Surrogate-model predictions

hexagonal Zr5Si3(10-10)/orthorhombic LaCrO3(001) interface | ML-estimated r2SCAN+rVV10 (remark: this method failed a lab check: work of separation) | work of separation W_sep: 3.34 J/m^2
Rh(001)/WSi2(110) | ML-estimated r2SCAN+rVV10 (remark: this method has passed no lab check, and failed one on pairs that react) | work of separation W_sep: 5.27 J/m^2
orthorhombic ZrGe2(001)/tetragonal Ir3Si(001) interface | ML-estimated r2SCAN+rVV10 | work of separation W_sep: 4.07 J/m^2
Pm-3m TmAu(110) on Fm-3m Al(110) | ML-estimated r2SCAN+rVV10 | work of separation W_sep: 2.28 J/m^2
P63/mmc K3P(10-10) on I-42m Cu2CdGeSe4(103) | ML-estimated r2SCAN+rVV10 | work of separation W_sep: 0.94 J/m^2
hexagonal NbB2(10-11)/monoclinic BaBiO3(010) interface | ML-estimated r2SCAN+rVV10 (remark: this method failed a lab check: work of separation) | work of separation W_sep: 2.57 J/m^2
orthorhombic FeAl3Si2(001)/trigonal IrGe4(10-11) interface | ML-estimated r2SCAN+rVV10 | work of separation W_sep: 2.64 J/m^2
orthorhombic Ti9Se2(010)/W(110) [Im-3m] interface | ML-estimated r2SCAN+rVV10 | work of separation W_sep: 3.47 J/m^2